Formula, Functional, Remark, Electron barrier [eV]
AuSb2/AlN(0001) interface, ML-r²SCAN with HSE06 band edges, this method failed a lab check, 2.11
ScAu/AlGaN2(10-10) interface, ML-r²SCAN with HSE06 band edges, this method failed a lab check, 1.52